Machine-learning estimates (not first-principles results):

ML-r2SCAN run on amorphous Zr75Nb22Si3 oxide (remark: a learned potential made the glass) finished: static dielectric constant = 23.3
ML-r2SCAN run on amorphous Sn0.73Al0.22Ga0.05O1.865 (remark: a learned potential made the glass) finished: static dielectric constant = 13.5
ML-r2SCAN run on amorphous In54Sb26Ga11Zn9 oxide (remark: a learned potential made the glass) finished: static dielectric constant = 15.1
ML-r2SCAN run on amorphous W60Si36Hf4 oxide (remark: a learned potential made the glass) finished: static dielectric constant = 7.5
ML-r2SCAN run on amorphous Hf0.68Si0.25Zr0.07O2 (remark: a learned potential made the glass) finished: static dielectric constant = 14.3
ML-r2SCAN run on amorphous In0.39Si0.3Ge0.15Ga0.16O1.725 (remark: a learned potential made the glass) finished: static dielectric constant = 9.8
ML-r2SCAN run on amorphous Si70N30 at 2.250 g/cm³ (remark: a learned potential made the glass) finished: static dielectric constant = 12.9
ML-r2SCAN run on amorphous Te56La25C19 oxide (remark: a learned potential made the glass) finished: static dielectric constant = 16.8
ML-r2SCAN run on amorphous La0.97Sc0.03OxNy (N/(N+O) = 0.19) (remark: a learned potential made the glass) finished: static dielectric constant = 27.3
ML-r2SCAN run on amorphous Si0.5Al0.26P0.24O1.99 (remark: a learned potential made the glass) finished: static dielectric constant = 4.33
ML-r2SCAN run on amorphous Ta0.64B0.19Y0.17O2.14 (remark: a learned potential made the glass) finished: static dielectric constant = 15.7
ML-r2SCAN run on amorphous Se23Te59W18 (remark: a learned potential made the glass) finished: static dielectric constant = 20.8